Estimated by a model fitted to DFT

ML-estimated r²SCAN+rVV10 run on P4/mmm NbIr (100) grown on R-3m KDyS2 (10-14) (remark: this method failed a lab check: work of separation) finished: work of separation = 1.84 J/m²
ML-estimated r²SCAN+rVV10 run on R-3m B6As (10-11) grown on I4/mmm Sr2ZnN2 (110) finished: work of separation = 1.68 J/m²
ML-estimated r²SCAN+rVV10 run on Pnma ZrPtGe (100) grown on Fm-3m Co2FeSi (110) finished: work of separation = 4.42 J/m²
ML-estimated r²SCAN+rVV10 run on Pm-3m SrMg(110) on Cmcm YGe3(010) finished: work of separation = 2.23 J/m²
ML-estimated r²SCAN+rVV10 run on P2_13 ZrOS (110) grown on Fd-3m Si (110) finished: work of separation = 1.56 J/m²
ML-estimated r²SCAN+rVV10 run on R-3m SmSI (0001) grown on P6_3mc ZnS (0001)B finished: work of separation = 0.19 J/m²
ML-estimated r²SCAN+rVV10 run on Pnma NiSi(111) on Fm-3m ErSb(100) finished: work of separation = 2.04 J/m²
ML-estimated r²SCAN+rVV10 run on Zr(0001) on TiSi2(111) (C54 structure) (remark: this method has passed no lab check, and failed one on pairs that react) finished: work of separation = 3.71 J/m²
ML-estimated r²SCAN+rVV10 run on P6_3/mmc CrSb (0001) grown on P-62m CaAgAs (10-10) (remark: this method failed a lab check: work of separation) finished: work of separation = 1.57 J/m²
ML-estimated r²SCAN+rVV10 run on R-3m PdCoO2 (01-15) grown on Fm-3m YSe (100) finished: work of separation = 2.81 J/m²
ML-estimated r²SCAN+rVV10 run on MoB (112) (α-MoB structure)–CuPd (110) interface (remark: this method has passed no lab check, and failed one on pairs that react) finished: work of separation = 3.87 J/m²
ML-estimated r²SCAN+rVV10 run on C2/m TaSb2 (10-1) grown on Im-3m Li (100) finished: work of separation = 1.8 J/m²